Estimated by a model fitted to DFT

Q: What does ML-predicted r2SCAN+rVV10 give for an orthorhombic BaPdS2 (110)/rhombohedral Sb2TeSe2 (0001) stack?
A: The interfacial work of separation is 0.35 J/m2.

Task: estimate the ML-predicted r2SCAN+rVV10 result for a body-centered cubic Mo (110)/tetragonal Pd4S (100) stack.
Answer: interfacial work of separation 4.57 J/m2

Task: estimate the ML-predicted r2SCAN+rVV10 result for Fm-3m TiN(100) on Fdd2 Ba3P4(010) (remark: this method failed a lab check: work of separation).
Answer: interfacial work of separation 0.71 J/m2

Q: What does ML-predicted r2SCAN+rVV10 give for an orthorhombic Ni2Si (001)/t-ZrO2 (100) stack (remark: this method failed a lab check: work of separation)?
A: The interfacial work of separation is 1.74 J/m2.

Q: What does ML-predicted r2SCAN+rVV10 give for Pm-3m PrMg(100) on Pm-3m FeRh(100)?
A: The interfacial work of separation is 3.07 J/m2.

Task: estimate the ML-predicted r2SCAN+rVV10 result for a tetragonal Nb21S8 (100)/tetragonal WSi2 (101) stack.
Answer: interfacial work of separation 3.46 J/m2

Task: estimate the ML-predicted r2SCAN+rVV10 result for a tetragonal CoGa3 (111)/cubic CdSe (111)A stack (remark: this method failed a lab check: work of separation).
Answer: interfacial work of separation 1.17 J/m2

Task: estimate the ML-predicted r2SCAN+rVV10 result for the Ca-terminated orthorhombic perovskite-type CaTiO3 (010)–Os (0001) interface (remark: this method failed a lab check: a work of adhesion's change between two substrates).
Answer: interfacial work of separation 0.95 J/m2

Task: estimate the ML-predicted r2SCAN+rVV10 result for P4132 Mo3Al2C(110) on Fm-3m Li3Sb(110) (remark: this method failed a lab check: work of separation).
Answer: interfacial work of separation 1.86 J/m2

Q: What does ML-predicted r2SCAN+rVV10 give for a cubic NiAl (111)/t-HfO2 (001) stack (remark: this method failed a lab check: work of separation)?
A: The interfacial work of separation is 1.41 J/m2.

Q: What does ML-predicted r2SCAN+rVV10 give for a B2 PrHg (111)/tetragonal YSi2 (103) stack?
A: The interfacial work of separation is 1.98 J/m2.

Q: What does ML-predicted r2SCAN+rVV10 give for a cubic Mo3Ga (110)/hexagonal Zr (0001) stack?
A: The interfacial work of separation is 4.39 J/m2.

Task: estimate the ML-predicted r2SCAN+rVV10 result for a hexagonal Dy (10-10)/body-centered cubic Li (100) stack.
Answer: interfacial work of separation 1.29 J/m2

Q: What does ML-predicted r2SCAN+rVV10 give for an A15 Nb3Te (111)/hexagonal Cr2AlC (0001) stack?
A: The interfacial work of separation is 4.04 J/m2.

Task: estimate the ML-predicted r2SCAN+rVV10 result for a tetragonal Pt2Si (112)/cubic CsF (100) stack (remark: this method failed a lab check: work of separation).
Answer: interfacial work of separation 0.41 J/m2

Q: What does ML-predicted r2SCAN+rVV10 give for a face-centered cubic Pt (100)/tetragonal Zr3Te (100) stack?
A: The interfacial work of separation is 4.78 J/m2.

Q: What does ML-predicted r2SCAN+rVV10 give for a pyrite-type PdAs2 (100)/CrB-type NiB (110) stack?
A: The interfacial work of separation is 2.17 J/m2.

Q: What does ML-predicted r2SCAN+rVV10 give for Fm-3m Pt(100) on Pnma Pt3Ge2(001)?
A: The interfacial work of separation is 3.32 J/m2.

Task: estimate the ML-predicted r2SCAN+rVV10 result for a Cu3Au-type HfIr3 (111)/hexagonal NbAu2 (10-10) stack.
Answer: interfacial work of separation 5.72 J/m2

Q: What does ML-predicted r2SCAN+rVV10 give for a cubic V3Ge (111)/cubic LiZn (111) stack?
A: The interfacial work of separation is 2.31 J/m2.

Q: What does ML-predicted r2SCAN+rVV10 give for a cubic HoTe (100)/cubic TiRu (111) stack?
A: The interfacial work of separation is 2.46 J/m2.

Q: What does ML-predicted r2SCAN+rVV10 give for a cubic Sr3SnO (100)/monoclinic TaON (100) stack (remark: this method failed a lab check: work of separation)?
A: The interfacial work of separation is 2.25 J/m2.

Task: estimate the ML-predicted r2SCAN+rVV10 result for a B2 TlCl (110)/cubic Li2Se (110) stack.
Answer: interfacial work of separation 0.5 J/m2

Task: estimate the ML-predicted r2SCAN+rVV10 result for a CsCl-type HoMg (110)/hexagonal BaAg5 (10-10) stack.
Answer: interfacial work of separation 2.01 J/m2

Task: estimate the ML-predicted r2SCAN+rVV10 result for P4/mbm Mo3B2(201) on I41md NbAs(001).
Answer: interfacial work of separation 4.6 J/m2

Task: estimate the ML-predicted r2SCAN+rVV10 result for a tetragonal Ta4N5 (001)/cubic SiC2N4 (100) stack (remark: this method failed a lab check: work of separation).
Answer: interfacial work of separation 2.03 J/m2

Task: estimate the ML-predicted r2SCAN+rVV10 result for a tetragonal Pd4S (001)/cubic YIr2 (110) stack.
Answer: interfacial work of separation 4.09 J/m2

Task: estimate the ML-predicted r2SCAN+rVV10 result for a hexagonal Zr (0001)/monoclinic Cu6Sn5 (110) stack.
Answer: interfacial work of separation 3.02 J/m2

Task: estimate the ML-predicted r2SCAN+rVV10 result for a D8m W5Si3 (110)/cubic Ir (111) stack.
Answer: interfacial work of separation 5.52 J/m2

Q: What does ML-predicted r2SCAN+rVV10 give for the caesium chloride-type RuSi (110)–Au (111) interface (remark: this method has passed no lab check, and failed one on pairs that react)?
A: The interfacial work of separation is 2.43 J/m2.

Q: What does ML-predicted r2SCAN+rVV10 give for a face-centered cubic Ag (110)/wolframite-type ZnWO4 (010) stack (remark: this method failed a lab check: work of separation)?
A: The interfacial work of separation is 0.68 J/m2.

Task: estimate the ML-predicted r2SCAN+rVV10 result for Fm-3m Ac(111) on Pm-3m FeCo(110).
Answer: interfacial work of separation 2.9 J/m2